Rough figures, taken from calculations and perturbed at random.

Note on a nitrogen-vacancy complex (N_Si–V_Si) in Si-I: complex binding energy for (N_Si–V_Si)^{1+} formed from N_Si^{1+} + V_Si^{0} (isolated defects minus complex) with approximate DFT-HSE06 is 2.2 eV.
Within the approximate PBE0 approximation, the complex binding energy for (Zr_Sc–V_Sc)^{2-} formed from Zr_Sc^{1+} + V_Sc^{3-} (isolated defects minus complex) for a zirconium–vacancy defect pair (Zr_Sc–V_Sc) in cubic Sc2O3 (Ia-3) takes the value 0.9 eV.
Checked the approximate DFT-r2SCAN complex binding energy for (Cl_O–V_Al)^{1-} formed from Cl_O^{1+} + V_Al^{2-} (isolated defects minus complex) for a chlorine–vacancy defect pair (Cl_O–V_Al) in α-Al2O3 (remark: Cl_O–v_Al can rearrange into a lower defect; v_Al can rearrange into a lower defect) and got about 3.20 eV.
Going by approximate DFT-HSE06, the complex binding energy for EF at the VBM (isolated defects minus complex) for an arsenic–chlorine defect pair (As_Si–Cl_C) in 4H-SiC (remark: As_Si–Cl_C(+4) may not be converged) should be -1.44 eV.
